Machine-learning estimates, not calculations

[surrogate r2SCAN+rVV10] ZrB2(10-11) deposited on CrO2(100): work of separation per unit area = 2.93 J m-2
[surrogate r2SCAN+rVV10] YSe(100) deposited on ilmenite-type CaSnO3(01-12) (remark: this method failed a lab check: work of separation): work of separation per unit area = 2.05 J m-2
[surrogate r2SCAN+rVV10] P4/mmm SrNb4O6(001) on Fm-3m HfO2(111) (remark: this method failed a lab check: work of separation): work of separation per unit area = 1.44 J m-2
[surrogate r2SCAN+rVV10] V3S(100) deposited on Ta(100): work of separation per unit area = 4.72 J m-2
[surrogate r2SCAN+rVV10] Co2Si(001) deposited on hexagonal Co(10-11): work of separation per unit area = 4.25 J m-2
[surrogate r2SCAN+rVV10] K2Pt(111) deposited on tetragonal GeO2(101): work of separation per unit area = 0.81 J m-2
[surrogate r2SCAN+rVV10] P21/c Sr2B2O5(101) on P3221 SiO2(10-10): work of separation per unit area = 0.93 J m-2
[surrogate r2SCAN+rVV10] Ru(0001) in contact with Cu2O(111) (remark: this method failed a lab check: a work of adhesion's change between two substrates): interface separation energy = 2.41 J m-2
[surrogate r2SCAN+rVV10] MoC(11-20) deposited on WN(10-10): work of separation per unit area = 3.26 J m-2
[surrogate r2SCAN+rVV10] Au(110) deposited on CuAl(001): work of separation per unit area = 2.85 J m-2
[surrogate r2SCAN+rVV10] Ca(001) on YTaO4(−111) (M′-fergusonite structure) (remark: this method failed a lab check: a work of adhesion's change between two substrates): interface separation energy = 1.13 J m-2
[surrogate r2SCAN+rVV10] Cr3C2(001) deposited on BaCO3(101) (remark: this method failed a lab check: work of separation): work of separation per unit area = 0.85 J m-2
[surrogate r2SCAN+rVV10] Pnma TiSi(001) on Fm-3m PtSn2(110): work of separation per unit area = 1.76 J m-2
[surrogate r2SCAN+rVV10] ScSe(100) deposited on ZnSb(100) (remark: this method failed a lab check: work of separation): work of separation per unit area = 0.78 J m-2
[surrogate r2SCAN+rVV10] Ag2F(10-10) deposited on NiAs(10-11): work of separation per unit area = 1.66 J m-2
[surrogate r2SCAN+rVV10] Fm-3m LuS(100) on Im-3m W(100): work of separation per unit area = 2.4 J m-2